crystal & space group & case & functional & swap energy ΔE_swap for two nearby atoms [eV] \\
\hline
orthorhombic Rh-Pt compound Rh3Pt4 & #71 & single Rh ↔ Pt site swap, charge: 0 & ML-DFT (r2SCAN) & 0.0 \\
trigonal AlBiTeO6 & #149 & single Al ↔ Te site swap, charge: 0 & ML-DFT (r2SCAN) & 1.9 \\